# Predictions of a model fitted to DFT

When Ca2Sb in I4/mmm is calculated with ML-r²SCAN+rVV10 (remark: without LO-TO splitting), the highest-frequency Γ mode without LO–TO splitting is 236 cm⁻¹.
We ran ML-r2SCAN on Na2Nd2B2TeO10 in P21/c (remark: without LO-TO splitting) and found that its highest-frequency Γ mode without LO–TO splitting is 1403 cm⁻¹.